Neural-network predictions for possibly hypothetical materials (not simulated directly).

[ML-r2SCAN] Pt5AgAu3In (No. 12), (10-1) slab: work function φ = 5.07 eV
[ML-r2SCAN+rVV10] 1L WSi2N4 supported on Zn(10-10): rigid work of separation = 0.35 J m⁻²